Surrogate-model predictions for materials that may not exist (not simulated directly):

## Ni1 O4 Pb1 Sr1 (space group P212121)
ML-r2SCAN results
maximum thickness-mode electromechanical coupling coefficient k_t²: 0.19 %

## Al2Te5 (space group Cmc21)
ML-r2SCAN+rVV10 and r2SCAN results
maximum thickness-mode electromechanical coupling coefficient k_t²: 6.05 %

## Ag3 S8 Ta2 Tl3 (space group C2)
ML-r2SCAN+rVV10 and r2SCAN results
maximum thickness-mode electromechanical coupling coefficient k_t²: 0.82 %

## B4 Co3 Gd1 O12 (space group R32)
ML-r2SCAN+U and HSE06 results
maximum thickness-mode electromechanical coupling coefficient k_t²: 1.74 %